Formula  Space group  Case  Theory  Solution energy relative to the elemental solute [eV]
zirconium (Zr)  P6_3/mmc  Si in dilute solid solution  ML-r2SCAN  -0.98